# Predictions of a model fitted to DFT for materials that may not exist (not simulated directly)

an ML model of a dielectric-dependent hybrid+SOC gives the interface of β-Al1.25In0.25Ga0.5O3 with β-(Al0.75Ga0.25)2O3 on a (−201) β-Ga2O3 substrate (remark: this method failed a lab check) an Ec(second layer) - Ec(first layer) of 0.41 eV.

an ML model of a dielectric-dependent hybrid+SOC predicts that the interface of BiAlO3 with K0.5Na0.5TaO3 on a (001) SrGeO3 substrate (remark: this method failed a lab check) has an Ec(second layer) - Ec(first layer) of 0.27 eV.